| formula | theory | remark | result |
|---|---|---|---|
| film of tetragonal HgCdTe$_{2}$(100) [zincblende (110)] on cubic CdSe(110) | ML-r2SCAN+rVV10 | this method failed a lab check | ideal work of separation 0.6 J m⁻² |
| cubic Bi$_{4}$Si$_{3}$O$_{12}$(110)/tetragonal CuGaSe$_{2}$(110) heterointerface, fit 2 | ML-r2SCAN+rVV10 with HSE06 band edges | - | valence band step from CuGaSe$_{2}$ to Bi$_{4}$Si$_{3}$O$_{12}$ -2.3 eV |